Surrogate-model predictions for possibly hypothetical materials (not calculations):

According to ML-HSE, Cs3AsS4 (Pnma, no. 62) has an electronic part of the relative permittivity (ε_el) of 3.41.
At the ML-RPBE level, the (110) Ca2RhIn surface (P4/mmm, no. 123) shows a RPBE-calculated adsorption energy E_ads for OH of -1.46 eV.